Compound; Method; Remark; Valence band offset E_v(film) − E_v(substrate) [eV]
rhombohedral LiCoO2 (0001)/anosovite-type Ta3N5 (110) heterojunction; ML-r²SCAN+rVV10 with HSE06 band edges; -; -0.54
orthorhombic ScAlN2 (010) [wurtzite (10-10)]/tetragonal ZnP2 (001) heterojunction; ML-r²SCAN+rVV10 with HSE06 band edges; -; -1.03
tetragonal ZnSiAs2 (110)/tetragonal ZnGeAs2 (110) heterojunction; ML-r²SCAN+rVV10 with HSE06 band edges; -; -0.25
rock-salt NiO (100)/rhombohedral YOF (0001) heterojunction; ML-r²SCAN+rVV10 with HSE06 band edges; -; 1.77
scheelite-type SrZnF4 (101)/TiO2 (101) (P42/mnm) heterojunction; ML-r²SCAN+rVV10 with HSE06 band edges; -; -2.65
rhombohedral BaTiO3 (11-20)/cubic Ar (110) heterojunction; ML-r²SCAN+rVV10 with HSE06 band edges; -; 4.15
Pm-3m KMgF3(110) on P212121 KAs(001); ML-r²SCAN+rVV10 with HSE06 band edges; -; -7.25
I-42m Cu2CdGeTe4(001) on F-43m GaN(110); ML-r²SCAN+rVV10 with HSE06 band edges; -; 1.59
Fd-3m ZnAl2O4(110) on F-43m ZnSe(110); ML-r²SCAN+rVV10 with HSE06 band edges; -; -2.48
cubic KMgF3 (100)/rhombohedral RbPrSe2 (0001) heterojunction; ML-r²SCAN+rVV10 with HSE06 band edges; 4f levels left out; -6.39
trigonal SiO2 (01-11)/orthorhombic Sb2Se3 (101) heterojunction; ML-r²SCAN+rVV10 with HSE06 band edges; -; -3.40
trigonal Ge2Sb2Te5 (0001)/cubic SnTe (100) heterojunction; ML-r²SCAN+rVV10 with HSE06 band edges; -; -0.49